Values estimated by a neural network for possibly hypothetical materials.

With ML-r²SCAN with HSE06 band edges, we obtain for indium on the phosphorus site (In_P) in cobalt diphosphide (space group P21/c, #14) (remark: further charges may be stable) a (-1/0) thermodynamic transition level above the valence band edge of 0.24 eV.
Calculations on SiPTeS glass (atomic ratio Si:P:Te:S = 19:12:41:28) with ML-r²SCAN+rVV10 (remark: a learned potential made the glass) yield a Young's modulus E of 16.0 GPa.